# Approximate values from a learned model for possibly hypothetical materials

With ML-r2SCAN with HSE06 band edges, we obtain for Li on Sr's site in SrCuScSe2S [Cmcm] (in the growth that favours it most) (remark: further charges may be stable) a formation energy with Fermi level in mid gap of 0.14 eV. With ML-r2SCAN with HSE06 band edges, we obtain for Co_Ni in Ni₅CdO₆ [C2/m] (under the most favorable growth conditions for the defect) (remark: further charges may be stable) a formation energy with Fermi level in mid gap of 0.27 eV. With an ML model of the study of a defect (r2SCAN, against HSE06's band edges), we obtain for P_S in LiHg₂BS₄ [Pmn2₁] (remark: further charges may be stable) a defect's formation energy in mid-gap, under the growth that favours it of 1.48 eV. With ML-r2SCAN+rVV10 with HSE06 band edges, we obtain for Sm vacancy in Sm2O3 [P21/c] (in the growth that favours it most) (remark: further charges may be stable) a formation energy with Fermi level in mid gap of 1.05 eV. With ML-r2SCAN with HSE06 band edges, we obtain for Al on Ge's site in Mg2GeS4 [Pnma] (in the growth that favours it most) (remark: further charges may be stable) a formation energy with Fermi level in mid gap of 0.07 eV. With ML-r2SCAN with HSE06 band edges, we obtain for Hᵢ in Ca₂BiO₂(AsO₄) [Cmc2₁] (under the most favorable growth conditions for the defect) (remark: further charges may be stable) a formation energy with Fermi level in mid gap of 0.86 eV. Calculations on V_Ca in orthorhombic Ca₂Ge (under the most favorable growth conditions for the defect) with ML-r2SCAN with HSE06 band edges (remark: further charges may be stable) yield a formation energy with Fermi level in mid gap of 1.06 eV. Calculations on V_Sb in CrSbSe [P2₁3] (under the most favorable growth conditions for the defect) with ML-r2SCAN with HSE06 band edges (remark: further charges may be stable) yield a formation energy with Fermi level in mid gap of 2.13 eV. Calculations on Asᵢ in SnGe₂Si [I4̄2d] with an ML model of the study of a defect (r2SCAN, against HSE06's band edges) (remark: further charges may be stable) yield a defect's formation energy in mid-gap, under the growth that favours it of 3.33 eV. Calculations on Hf_Y in LaSiYO₅ [P3₁] (under the most favorable growth conditions for the defect) with ML-r2SCAN with HSE06 band edges (remark: further charges may be stable) yield a formation energy with Fermi level in mid gap of -0.68 eV. Calculations on interstitial Ag in Lu2Ge2O7 [Fd-3m] with an ML model of the study of a defect (r2SCAN, against HSE06's band edges, with one trapped carrier's self-interaction removed) (remark: further charges may be stable) yield a defect's formation energy in mid-gap, under the growth that favours it of 6.13 eV. Calculations on Fe_Si in Cu₂CdSiSe₂S₂ [C2] (under the most favorable growth conditions for the defect) with ML-r2SCAN with HSE06 band edges (remark: further charges may be stable) yield a formation energy with Fermi level in mid gap of 0.70 eV. Calculations on V_O in LaTe₂O₅Br [Pc] (under the most favorable growth conditions for the defect) with ML-r2SCAN with HSE06 band edges (remark: further charges may be stable) yield a formation energy with Fermi level in mid gap of 1.20 eV. With ML-r2SCAN+rVV10 with HSE06 band edges, we obtain for V_Te in Mg₄Te₃O [Pmn2₁] (under the most favorable growth conditions for the defect) (remark: further charges may be stable) a formation energy with Fermi level in mid gap of 1.40 eV. With ML-r2SCAN+rVV10 with HSE06 band edges, we obtain for interstitial Sr in SrZn2As2 [I4/mmm] (in the growth that favours it most) (remark: further charges may be stable) a formation energy with Fermi level in mid gap of 3.40 eV. With an ML model of the study of a defect (r2SCAN, against HSE06's band edges, with one trapped carrier's self-interaction removed), we obtain for Cu_Zn in Cs₂Zn₂BeTe₄ [Ibam] (remark: further charges may be stable) a defect's formation energy in mid-gap, under the growth that favours it of -0.12 eV.